Q: What does ML-r²SCAN+rVV10 give for Ca12As4Br3Cl9 [R3]?
A: The estimated band gap Eg is 2.24 eV.

Q: What does ML-r2SCAN give for amorphous Zr69Ta25Y6 (remark: a learned potential made the glass; the modulus is about 15% above a fully relaxed glass's)?
A: The tensile modulus is 68 GPa.

Q: What does ML-r2SCAN give for the HfO2/largely disordered Pb3Ir interface (remark: a learned potential made the glass; this method failed a lab check)?
A: The effective work function (EWF) is 4.14 eV.

Q: What does ML-r²SCAN+D3 give for a-Sb16Se37Si5Te42 (remark: a learned potential made the glass)?
A: The estimated electronic band gap ignoring tail states is 1.06 eV.

Q: What does ML-r²SCAN+rVV10 give for a-Si–B–N–H (28 at.% Si, 14 at.% B, 38 at.% N and 20 at.% H, mass density 2.156 g cm⁻³) (remark: a learned potential made the glass)?
A: The formation energy is -0.70 eV atom⁻¹.

Q: What does ML-r²SCAN+rVV10 give for amorphous Zn58Ga33W9 oxide (remark: a learned potential made the glass)?
A: The tensile modulus is 87 GPa.

Q: What does ML-r²SCAN+rVV10 with HSE06 band edges give for rhombohedral Sb2Te3(0001) with a cubic SrTiO3(100) overlayer?
A: The valence band lineup (SrTiO3 measured from Sb2Te3) is -1.77 eV.

Q: What does ML-r²SCAN+rVV10 give for amorphous Ti43Nb33Ge13Ta11 oxide (remark: a learned potential made the glass)?
A: The density is 4.58 g/cm^3.

Q: What does ML-r2SCAN give for Ba3La [P4/nmm]?
A: The estimated band gap Eg is 0.00 eV.

Q: What does ML-r²SCAN+rVV10 give for the Pt(110)/single-layer arsenene contact?
A: The work of adhesion W_adh for rigid separation is 2.74 J/m2.

Q: What does ML-r2SCAN give for the (11-20) surface of Ca2Cu9Au8 [R-3m]?
A: The electron work function is 4.32 eV.

Q: What does ML-r²SCAN+U on a learned potential's paths give for Na diffusion via vacancies in Na14O9Zn2 [P-3] (ion charge: 1, path: the easiest)?
A: The Em is 0.50 eV.